Estimates for ideal, clean interfaces

{"compound": "Ba3V2O8(0001) [R-3m]/TiS2(0001) [P-3m1] junction", "method": "ML-estimated r2SCAN+rVV10", "work of separation per unit area [J/m^2]": 0.34}
{"compound": "MgPd(110) [Pm-3m]/Cs2P3(001) [Fmmm] junction", "method": "ML-estimated r2SCAN+rVV10", "remark": "this method failed a lab check: work of separation", "work of separation per unit area [J/m^2]": 0.33}
{"compound": "MgSiAs2(101) [I-42d]/AgGaS2(101) [I-42d] junction", "method": "ML-estimated r2SCAN+rVV10", "work of separation per unit area [J/m^2]": 0.87}
{"compound": "Gd2BiO2(101) [I4/mmm]/MnIr(110) [P4/mmm] junction", "method": "ML-estimated r2SCAN+rVV10", "work of separation per unit area [J/m^2]": 2.19}
{"compound": "Ti5Se4(110) [I4/m]/MoTe2(0001) [P63/mmc] junction", "method": "ML-estimated r2SCAN+rVV10", "remark": "this method failed a lab check: work of separation", "work of separation per unit area [J/m^2]": 0.42}
{"compound": "I4/mmm MoSi2(101) on Pnma PbBr2(101)", "method": "ML-estimated r2SCAN+rVV10", "remark": "this method failed a lab check: work of separation", "work of separation per unit area [J/m^2]": 0.7}
{"compound": "Ti3AlN(100) [Pm-3m]/BaNb4O6(100) [P4/mmm] junction", "method": "ML-estimated r2SCAN+rVV10", "work of separation per unit area [J/m^2]": 4.43}
{"compound": "LuPd(110) [Pm-3m]/Li(110) [Im-3m] junction", "method": "ML-estimated r2SCAN+rVV10", "work of separation per unit area [J/m^2]": 1.61}
{"compound": "SrSn2As2(0001) [R-3m]/BN(0001) [P63/mmc] junction", "method": "ML-estimated r2SCAN+rVV10", "remark": "this method failed a lab check: work of separation", "work of separation per unit area [J/m^2]": 0.27}
{"compound": "BaNbO3(110) [Pm-3m]/NaF(100) [Fm-3m] junction", "method": "ML-estimated r2SCAN+rVV10", "remark": "this method failed a lab check: work of separation", "work of separation per unit area [J/m^2]": 0.56}
{"compound": "La(111)/Zr-terminated SrZrO3(010) interface", "method": "ML-estimated r2SCAN+rVV10", "remark": "this method failed a lab check: a work of adhesion's change between two substrates", "interface separation energy [J/m^2]": 1.85}
{"compound": "Ho(10-11) [P63/mmc]/RhSi(110) [P213] junction", "method": "ML-estimated r2SCAN+rVV10", "work of separation per unit area [J/m^2]": 3.56}